Estimates for ideal, clean interfaces

Calculations on the orthorhombic Mo2C(010)/CsCl-type ErMg(110) interface with surrogate r2SCAN+rVV10 yield an ideal work of separation of 3.7 J/m^2.
Calculations on the trigonal SrMg2As2(10-11)/tetragonal AcOCl(001) interface with surrogate r2SCAN+rVV10 yield an ideal work of separation of 0.4 J/m^2.
Calculations on I4/mmm In(101) on P-3m1 CaZn2P2(0001) with surrogate r2SCAN+rVV10 (remark: this method failed a lab check: work of separation) yield an ideal work of separation of 0.8 J/m^2.
Calculations on the hexagonal WB2(10-12)/tetragonal RbAlF4(100) interface with surrogate r2SCAN+rVV10 (remark: this method failed a lab check: work of separation) yield an ideal work of separation of 0.6 J/m^2.
Calculations on the hexagonal Pt2Ge(10-10)/orthorhombic PdGe(111) interface with surrogate r2SCAN+rVV10 yield an ideal work of separation of 2.8 J/m^2.
With surrogate r2SCAN+rVV10, we obtain for the rhombohedral RbYS2(10-14)/cubic Mg2Si(111) interface an ideal work of separation of 0.6 J/m^2.
With surrogate r2SCAN+rVV10, we obtain for the tetragonal CuGaS2(110)/tetragonal LaCuOSe(101) interface an ideal work of separation of 0.6 J/m^2.
With surrogate r2SCAN+rVV10, we obtain for the cubic V3Sb(110)/monoclinic TaS3(10-1) interface an ideal work of separation of 3.7 J/m^2.
Calculations on the orthorhombic Pb3O4(110)/orthorhombic Ca3GeO(110) interface with surrogate r2SCAN+rVV10 yield an ideal work of separation of 1.8 J/m^2.
Calculations on the rhombohedral AlF3(0001)/orthorhombic SrCaSi(001) interface with surrogate r2SCAN+rVV10 yield an ideal work of separation of 1.6 J/m^2.
Calculations on the orthorhombic IrSi(101)/body-centered cubic V(100) interface with surrogate r2SCAN+rVV10 yield an ideal work of separation of 4.4 J/m^2.
Calculations on Tl(0001) on Si-ended La2SiO5(010) (X1 oxyorthosilicate structure) with surrogate r2SCAN+rVV10 (remark: this method failed a lab check: a work of adhesion's change between two substrates) yield an ideal work of separation of 0.4 J/m^2.
With surrogate r2SCAN+rVV10, we obtain for the 3C-Ag(110)/trigonal CaZn2P2(0001) interface (remark: this method failed a lab check: work of separation) an ideal work of separation of 1.2 J/m^2.
With surrogate r2SCAN+rVV10, we obtain for the trigonal Te(10-10)/tetragonal LuPO4(100) interface an ideal work of separation of 0.3 J/m^2.
Calculations on P63/mmc Ti(10-10) on P-6m2 TaN(10-10) with surrogate r2SCAN+rVV10 yield an ideal work of separation of 4.3 J/m^2.
Calculations on the B2 YbIn(110)/CrVO4-type InVO4(011) interface with surrogate r2SCAN+rVV10 (remark: this method failed a lab check: work of separation) yield an ideal work of separation of 2.2 J/m^2.